ML-HSE06 with spin–orbit coupling predicts that Al0.6875Ga0.3125Sb/Al0.75Ga0.25Sb on InAs(001) (remark: this method failed a lab check) has a valence-band edge of Al₀.₆₈₇₅Ga₀.₃₁₂₅Sb above that of Al₀.₇₅Ga₀.₂₅Sb of 0.03 eV.
ML-HSE06 with spin–orbit coupling predicts that a GaP₀.₂₅As₀.₇₅/Ga₀.₇₅Al₀.₂₅As heterostructure grown on GaSb(001) (remark: this method failed a lab check) has a valence-band edge of GaAs₀.₇₅P₀.₂₅ above that of Al₀.₂₅Ga₀.₇₅As of 0.10 eV.
ML-HSE06 with spin–orbit coupling predicts that a Zn₀.₇₅Mg₀.₂₅S₀.₁₂₅Se₀.₈₇₅/Mg₀.₂₅Zn₀.₇₅Se heterostructure grown on Zn₀.₈₁₂₅Cd₀.₁₈₇₅Se₀.₅₆₂₅Te₀.₄₃₇₅(001) (remark: this method failed a lab check) has a valence-band edge of Zn₀.₇₅Mg₀.₂₅S₀.₁₂₅Se₀.₈₇₅ above that of Zn₀.₇₅Mg₀.₂₅Se of -0.03 eV.
ML-HSE06 with spin–orbit coupling predicts that a Sn₀.₀₉₃₇₅Si₀.₉₀₆₂₅/In₀.₅₆₂₅Al₀.₁₂₅Ga₀.₃₁₂₅P heterostructure grown on InP(001) (remark: this method failed a lab check) has a valence-band edge of Si₀.₉₀₆₂₅Sn₀.₀₉₃₇₅ above that of In₀.₅₆₂₅Al₀.₁₂₅Ga₀.₃₁₂₅P of 0.47 eV.
ML-HSE06 with spin–orbit coupling gives a Hg₀.₃₁₂₅Zn₀.₄₃₇₅Cd₀.₂₅S/MgSe₀.₇₅S₀.₂₅ heterostructure grown on GaAs(001) (remark: this method failed a lab check) a valence-band edge of Hg₀.₃₁₂₅Zn₀.₄₃₇₅Cd₀.₂₅S above that of MgS₀.₂₅Se₀.₇₅ of 0.43 eV.
ML-HSE06 with spin–orbit coupling predicts that a Zn₀.₆₈₇₅Mg₀.₃₁₂₅O/In₀.₀₆₂₅Al₀.₃₇₅Ga₀.₅₆₂₅N heterostructure grown on GaN(0001) (remark: this method failed a lab check) has a valence-band edge of Mg₀.₃₁₂₅Zn₀.₆₈₇₅O above that of In₀.₀₆₂₅Al₀.₃₇₅Ga₀.₅₆₂₅N of -0.01 eV.
ML-HSE06 with spin–orbit coupling gives In0.6875Ga0.3125As/In0.5625Al0.4375As on AlP0.1875Sb0.8125(001) (remark: this method failed a lab check) a valence-band edge of In₀.₆₈₇₅Ga₀.₃₁₂₅As above that of In₀.₅₆₂₅Al₀.₄₃₇₅As of 0.20 eV.
ML-HSE06 with spin–orbit coupling predicts that a Mg₀.₁₂₅Zn₀.₈₇₅Te/In₀.₅Ga₀.₅As₀.₅Sb₀.₅ heterostructure grown on AlSb(001) (remark: this method failed a lab check) has a valence-band edge of Zn₀.₈₇₅Mg₀.₁₂₅Te above that of In₀.₅Ga₀.₅As₀.₅Sb₀.₅ of -0.56 eV.
ML-HSE06 with spin–orbit coupling predicts that a CdTe₀.₈₇₅S₀.₁₂₅/Ga₀.₁₈₇₅Al₀.₈₁₂₅Sb heterostructure grown on CdTe(001) (remark: this method failed a lab check) has a valence-band edge of CdS₀.₁₂₅Te₀.₈₇₅ above that of Al₀.₈₁₂₅Ga₀.₁₈₇₅Sb of -0.58 eV.
ML-HSE06 with spin–orbit coupling predicts that an AlP₀.₁₈₇₅As₀.₈₁₂₅/Ga₀.₀₆₂₅Al₀.₉₃₇₅As heterostructure grown on In₀.₁₂₅Ga₀.₈₇₅As(001) (remark: this method failed a lab check) has a valence-band edge of AlAs₀.₈₁₂₅P₀.₁₈₇₅ above that of Al₀.₉₃₇₅Ga₀.₀₆₂₅As of -0.08 eV.
ML-HSE06 with spin–orbit coupling predicts that In0.125Ga0.875As0.625Sb0.375/In0.0625Al0.125Ga0.8125P on GaAs(001) (remark: this method failed a lab check) has a valence-band edge of In₀.₁₂₅Ga₀.₈₇₅As₀.₆₂₅Sb₀.₃₇₅ above that of In₀.₀₆₂₅Al₀.₁₂₅Ga₀.₈₁₂₅P of 0.98 eV.
ML-HSE06 with spin–orbit coupling predicts that a Cd₀.₅Hg₀.₅S/Cd₀.₁₂₅Zn₀.₈₇₅Se heterostructure grown on GaAs(001) (remark: this method failed a lab check) has a valence-band edge of Hg₀.₅Cd₀.₅S above that of Zn₀.₈₇₅Cd₀.₁₂₅Se of -0.19 eV.
ML-HSE06 with spin–orbit coupling predicts that a Mg₀.₆₂₅Hg₀.₃₇₅Te/CdS heterostructure grown on Zn₀.₁₂₅Cd₀.₈₇₅Te(001) (remark: this method failed a lab check) has a valence-band edge of Hg₀.₃₇₅Mg₀.₆₂₅Te above that of CdS of 0.63 eV.
ML-HSE06 with spin–orbit coupling predicts that an In₀.₄₃₇₅Al₀.₅₆₂₅As₀.₂₅Sb₀.₇₅/In₀.₁₂₅Al₀.₈₇₅As₀.₀₆₂₅Sb₀.₉₃₇₅ heterostructure grown on In₀.₇₅Al₀.₂₅As(001) (remark: this method failed a lab check) has a valence-band edge of In₀.₄₃₇₅Al₀.₅₆₂₅As₀.₂₅Sb₀.₇₅ above that of In₀.₁₂₅Al₀.₈₇₅As₀.₀₆₂₅Sb₀.₉₃₇₅ of 0.07 eV.
ML-HSE06 with spin–orbit coupling gives GaP/In0.1875Al0.0625Ga0.75As0.875Sb0.125 on GaAs(001) (remark: this method failed a lab check) a valence-band edge of GaP above that of In₀.₁₈₇₅Al₀.₀₆₂₅Ga₀.₇₅As₀.₈₇₅Sb₀.₁₂₅ of -0.55 eV.
ML-HSE06 with spin–orbit coupling predicts that an AlSb₀.₇₅As₀.₂₅/InP₀.₃₁₂₅As₀.₆₈₇₅ heterostructure grown on InAs₀.₅Sb₀.₅(001) (remark: this method failed a lab check) has a valence-band edge of AlAs₀.₂₅Sb₀.₇₅ above that of InAs₀.₆₈₇₅P₀.₃₁₂₅ of 0.09 eV.